Crystal & Theory & Remark & Work of separation [J/m²] \\
\hline
trigonal Nd$_2$O$_2$S(0001) with a CsCl-type TbZn(110) overlayer, fit 2 & ML-r²SCAN+rVV10 & this method failed a lab check & 1.41 \\